compound, functional, remark, formation energy [eV/atom]
"amorphous AlSiOxNy (Al:Si = 71:29, O:N = 85:15)", ML-r2SCAN, a learned potential made the glass, -2.74
amorphous Si0.61La0.39O1.805, ML-r2SCAN, a learned potential made the glass, -3.26